Surrogate-model predictions:

When intermetallic Sm2RhIn (No. 38) is calculated with ML-r2SCAN, the unscreened plasma frequency is 3.36 eV.

We ran ML-r2SCAN on Yb7Ti18Al16C3 (P-3m1) and found that its estimated electronic band gap is 0.00 eV.

When amorphous BiTiON (33.5 at.% Bi, 8.4 at.% Ti, 40.7 at.% O and 17.5 at.% N) is calculated with ML-r2SCAN+rVV10 (remark: a learned potential made the glass), the formation energy is -1.41 eV/atom.

When a cubic MgSc2S4 (110)/rhombohedral LaSb5O12 (10-14) heterostructure is calculated with ML-r2SCAN+rVV10 with HSE06 band edges, the valence band offset of MgSc2S4 with respect to LaSb5O12 is 1.65 eV.

When amorphous Sc65Si35 oxide is calculated with ML-r2SCAN+rVV10 (remark: a learned potential made the glass), the formation energy is -3.48 eV/atom.

When potassium cobalt indium chloride (KCoInCl6) (No. 5) is calculated with ML-r2SCAN+U, the conduction-band effective mass is 26.4 m_e.

We ran ML-r2SCAN on ThNiAuGaCo (No. 129) and found that its E_form is -0.45 eV/atom.

We ran ML-r2SCAN on a (101)-oriented surface of intermetallic Ca5Pd3 (No. 140) and found that its surface energy per unit area is 0.72 J m⁻².

We ran ML-r2SCAN on intermetallic MgNi2Ir (No. 65) and found that its unscreened plasma frequency is 5.40 eV.

We ran ML-rev-vdW-DF2 on AgSnSe2 (silver tin diselenide) (No. 166) and found that its estimated electronic band gap is 0.00 eV.

When a W3Ir electrode on a-ZrO2 is calculated with ML-r2SCAN (remark: a learned potential made the glass; this method failed a lab check), the effective work function (EWF) is 4.16 eV.

We ran ML-r2SCAN+rVV10 on DyCo(CN)6·4H2O (No. 63) and found that its hole effective mass m_h* is 4.3 m_e.

We ran ML-G0W0 from HSE06 with spin-orbit coupling on BaB4Ti4O15 (No. 4) and found that its estimated electronic band gap is 5.42 eV.

When Ruddlesden–Popper Ca3Mn2O7 (No. 36) is calculated with ML-HSE06, the ion-clamped dielectric constant is 5.52.

We ran ML-r2SCAN+U and HSE06 on copper iron chromium oxide (Cu2FeCrO4) (No. 164) and found that its ion-clamped dielectric constant is 6.23.

We ran ML-HSE06 on the point defect Br(O) in calcium zinc oxide (Ca5ZnO6) (No. 12) (remark: further charges may be stable) and found that its trap level E_t − E_v (+1/0) is 4.86 eV.